Values estimated by a neural network for materials that may not exist (not simulated directly).

Calculations on Al2Ni4Pd2TeW2 (P4/nmm) with ML-r2SCAN+rVV10 yield a bulk modulus of 106 GPa.